Predictions of a model fitted to DFT for known or invented materials:

Calculations on Ba24AgMo7O48 in P-1 with ML-r2SCAN yield a predicted band gap of 0.36 eV.